At the ML-r²SCAN level, a crystalline IrTaN2/a-Al2O3 stack (remark: a learned potential made the glass; this method failed a lab check) shows an effective work function of 4.9 eV.
According to ML-HSE, Tl3CrSe8 (R-3m) has an estimated band gap of 0.0 eV.
At the ML-r2SCAN+rVV10 level, Ca5Ge2P6 (P-1) shows an estimated band gap of 0.7 eV.
According to an ML model of the study of a defect (r2SCAN+rVV10, against HSE06's band edges, with one trapped carrier's self-interaction removed), a substitutional Na impurity at the Cd site in MgCd2ZnSe4 (I-4) (remark: further charges may be stable) has a defect's formation energy in mid-gap, under the growth that favours it of 0.6 eV.